Surrogate-model predictions

compound	space group	system	functional	result
diamond cubic Si	Fd-3m	Li_i interstitial next to interstitial N	surrogate HSE06	binding energy with the Fermi level at the valence band's top 0.19 eV
rutile GeO2	-	Nb replacing a Ge atom paired with substitutional P on the O sublattice	ML-estimated HSE06	binding energy (positive if they attract) (Nb_Ge(+1) + P_O(+1) → Nb_Ge–P_O(+2)) -0.11 eV
bulk hexagonal BN	-	N occupying one B site directly beside the Cl_i defect	surrogate HSE06	binding energy (positive if they attract) (between neutral defects) 3 eV
monoclinic HfO2	P21/c	interstitial copper paired with a copper atom at an interstitial site	ML-estimated HSE06	binding energy at E_F = mid-gap 0.14 eV
cubic Y2O3	Ia-3	first-neighbour pair formed by a single F interstitial and Mg at a site normally held by Y	ML-predicted HSE06	fixed-charge binding energy (q = 0) 1.1 eV
α-Al2O3	-	Mn_Al-Zr_Al pair	ML-HSE06	neutral complex dissociation energy 3.55 eV
wurtzite GaN	P63mc	Sr on the Ga sublattice and Mn occupying one Ga site side by side	ML-HSE06	neutral binding energy 1.14 eV
C	Fd-3m	nearest-neighbour pair of Se substituting for C and B on the C sublattice	surrogate HSE06	binding energy of the neutral pair 5.11 eV
rock-salt MgO	-	Ca_Mg-Mn_Mg complex	ML-HSE06	binding energy with the Fermi level at mid-gap 0.05 eV
zinc-blende GaP	-	complex of a Be atom occupying a Ga site and a Cr_i interstitial	ML-estimated HSE06	binding energy (positive if they attract) (Be_Ga(-1) + Cr_i(+2) → Be_Ga–Cr_i(+1)) 1.18 eV
wurtzite AlN	P63mc	C on N's site next to Sn on Al's site	ML-estimated HSE06	binding energy of the complex formed via C_N(+3) + Sn_Al(+1) → C_N–Sn_Al(+4) -0.3 eV
β-Ga2O3	-	one Se atom in place of a host O atom in the first coordination shell of Co at an interstitial site	ML-HSE06	binding energy (positive if they attract) (Se_O(+4) + Co_i(+2) → Se_O–Co_i(+6)) -1.94 eV
4H-SiC	P63mc	F on C's site next to interstitial Cr	ML-HSE06	energy released by the reaction F_C(+1) + Cr_i(+1) → F_C–Cr_i(+2) 0.87 eV
bixbyite In2O3	-	nearest-neighbour configuration of Sc on the In sublattice and substitutional Se on the O site	surrogate HSE06	binding energy associated with Sc_In(0) + Se_O(+6) → Sc_In–Se_O(+6) 0.47 eV
zircon (ZrSiO4)	-	Cu_Si-Be_i complex	ML-HSE06	complex binding energy, Cu_Si(0) + Be_i(+2) → Cu_Si–Be_i(+2) 0.81 eV
orthorhombic Si2N2O	-	Mg on the Si sublattice immediately neighbouring substitutional Ba on the Si site	ML-HSE06	binding energy (positive if they attract) (Ba_Si(0) + Mg_Si(-1) → Ba_Si–Mg_Si(-1)) 1.53 eV
zinc-blende InP	F-43m	fluorine on the phosphorus site next to a vacancy on the indium site	ML-predicted HSE06	binding energy for all-neutral constituents 3.28 eV
crystalline InGaZnO4, with Ga and Zn ordered in rows	-	Te at a site normally held by O paired with the W_In substitutional defect at nearest-neighbour distance	ML-predicted HSE06	binding energy (positive if they attract) (Fermi level at the conduction band's bottom) 0.31 eV
hexagonal La2O3	P-3m1	Lu atom occupying a La site next to N substituting for O	ML-estimated HSE06	binding energy (positive if they attract) (Lu_La(0) + N_O(+5) → Lu_La–N_O(+5)) 0.72 eV
wurtzite ZnO	P63mc	Cl in place of one O atom paired with Ti substituting for Zn	ML-estimated HSE06	pair binding energy at total charge +2 -0.77 eV
zinc-blende GaAs	-	complex of Re in place of one Ga atom and Se substituting for As	estimated HSE06	fixed-charge binding energy (q = +1) 0.3 eV
zinc-blende BAs	-	vacancy on the B sublattice as a nearest neighbour of an extra O atom between lattice sites	surrogate HSE06	binding energy for all-neutral constituents 1.54 eV
CuAu-I ordered InGaAs2	P-4m2	Ge on Ga's site next to Si on In's site, an ordered alloy	surrogate HSE06	charge-neutral pair binding energy -0.3 eV
zinc-blende CdTe	-	Ta_Cd-Zr_Cd complex	ML-HSE06	binding energy, neutral complex from neutral partners 0.15 eV
rutile SnO2	-	Al_Sn substitutional defect in the first coordination shell of one Cr atom in an interstitial position	estimated HSE06	binding energy of the neutral pair 3 eV
ceria (CeO2)	-	Hf_Ce-H_i pair	ML-HSE06	reaction energy gain for Hf_Ce(0) + H_i(+1) → Hf_Ce–H_i(+1) 0.4 eV
β-Si3N4	P63/m	nearest-neighbor pair of lutetium on the silicon site and hafnium at a silicon site	ML-HSE06	binding energy (positive if they attract) (Hf_Si(0) + Lu_Si(0) → Hf_Si–Lu_Si(0)) 0.22 eV